ML estimates for possibly hypothetical materials:

| Formula | Space group | Theory | Distance to the next conduction band [eV] |
|---|---|---|---|
| CsKSnO3 | No. 63 | ML-r2SCAN | 2.43 |